A fitted model's guesses for known or invented materials

ML-PBEsol run on MgTi2B6 (P6/mmm) finished: bulk modulus K = 221 GPa
ML-r²SCAN+rVV10 with HSE06 band edges run on I-42m Ag2ZnSnS4(001)/Aea2 Si2CN4(100) finished: E_v(Ag2ZnSnS4) - E_v(Si2CN4) = 1.5 eV
ML-r2SCAN run on Be4SeO7 (P63mc, no. 186) finished: enthalpy of formation = -2.2 eV per atom
ML-HSE06 with spin–orbit coupling run on ZnxCd1−xSe (x = 0.5)/AlSb heterojunction on a (001) In0.9375Al0.0625As substrate (remark: this method failed a lab check) finished: E_v(Zn0.5Cd0.5Se) - E_v(AlSb) = -1.1 eV
ML-r2SCAN run on Cs3ScF6 (P21/c), at 300 K finished: k_L (no isotope scattering) = 0.5 W/(m K)
ML-r2SCAN run on BaSrSn2Sb4 (I4/mmm, no. 139) finished: enthalpy of formation = -0.6 eV per atom
ML-r2SCAN run on GaSb(10-17) surface (R-3m, no. 166) finished: surface energy per unit area = 0.5 J/m²
ML-r2SCAN run on Al (Fm-3m), dilute O solute finished: impurity solution energy relative to its pure element = -2.1 eV
ML-r2SCAN run on Hf4SnC3(10-10) surface (P63/mmc, no. 194) finished: E_vac − E_F = 3.5 eV
ML-r2SCAN run on Sr8C3 (I4/mmm, no. 139) finished: estimated electronic band gap = 0.0 eV
ML-r2SCAN run on Ag3InZrO5 (C2/m, no. 12) finished: enthalpy of formation = -1.6 eV per atom
ML-HSE06 run on Sr2Mg3H10 (C2/m, no. 12) finished: estimated electronic band gap = 4.0 eV
ML-r2SCAN run on MnGa2S4 (Pm, no. 6) finished: orientation-averaged linear expansion coefficient α(300 K) = 8 ppm/K
ML-r2SCAN run on a-Fe0.38Co0.25P0.19Ti0.18 (remark: a learned potential made the glass; the modulus is about 15% above a fully relaxed glass's) finished: Young's modulus (Y) = 153 GPa
ML-r²SCAN+rVV10 run on PdPtRh4S8 (C2/m, no. 12) (remark: without LO-TO splitting) finished: top zone-centre optical mode = 415 cm-1
ML-r²SCAN on a learned potential's paths run on MgPtTe2 (Immm, no. 71), interstitial platinum diffusion, path: the easiest finished: migration energy = 0.8 eV